Calculated results with some random noise added

| formula | symmetry | system | theory | remark | result |
|---|---|---|---|---|---|
| zinc-blende InP | - | nearest-neighbour configuration of the P monovacancy and a vacancy on the In sublattice | approximate HSE06 | - | +1/0 transition level relative to the CBM (downward) 1.09 eV |
| crystalline InGaZnO4, with Ga and Zn ordered in rows | - | Si on Ga's site next to interstitial F | approximate HSE06 | Si_Ga–F_i(0) can rearrange into a lower defect; Si_Ga–F_i can rearrange into a lower defect | energy of the +1/0 transition below the conduction band bottom 2.78 eV |
| α-quartz SiO2 | - | Ga on Si's site next to Mg on Si's site | approximate HSE06 | - | ε(0/-1) measured down from the conduction band edge 5.58 eV |
| monoclinic ZrO2 | P21/c | La_Zr-Mg_Zr complex | approximate HSE06 | the host may rearrange around La_Zr–Mg_Zr(-1) | depth of the -1/-3 level below the CBM 3.8 eV |
| α-Al2O3 | - | Si-on-Al substitution adjacent to the Zr_Al substitutional defect | approximate HSE06 | some electrons of Si_Al–Zr_Al(-3) may be the host's own | transition level below conduction band (-2/-3) 0.57 eV |
| cubic GaAs | - | Cu at a site normally held by Ga and one N atom in place of a host As atom on neighbouring sites | approximate HSE06 | - | charge transition level (0/-1) below the conduction band minimum 1.12 eV |
| rutile GeO2 | - | arsenic substituting for germanium next to nitrogen substituting for oxygen | approximate HSE06 | As_Ge–N_O(+4) has rearranged away from the named sites; As_Ge–N_O(+4) may not be converged | depth of the +4/+1 level below the CBM 3.62 eV |
| h-BN | P63/mmc | N_B substitution | approximate HSE06 | N_B(+2) may not be converged | distance of the +2/+1 level below the conduction band 5.55 eV |